Estimates, from a fitted model

# ML-estimated band gap [eV]; ML-estimated formation enthalpy [eV/atom]
Si₀.₉₆Ge₀.₀₄ = 1.07 -0.05
Ga(CuTe)₃ = 0.84 -0.27
ordered AlSe₀.₇₅S₀.₂₅ = 2.47 -0.99
K₂CuO₂ = 1.67 -1.29
Cs3Gd3As4 = 1.00 -1.09
AlGaSe = 1.53 -0.57
C7Ag4Br2O2S2 = 2.97 -0.05
Li₂Sr₂(SO₄)₃ = 7.94 -2.34
BaPd0.4Ag0.6Br4O12 = 2.34 -0.45
La₂Pb₄SO₁₀ = 3.34 -2.12
Cd₀.₅₃Mn₀.₄₇Te = 2.05 -0.50
HoFe₃Se₅ = 0.36 -0.83
In₀.₄Ga₀.₆As₀.₅₆Sb₀.₄₄ = 0.51 -0.26
Ag₂SnHgTe₄ = 0.33 -0.15
Fe₅BrO₇ = 1.90 -1.59
Gd0.9Y0.1ClO = 5.71 -3.44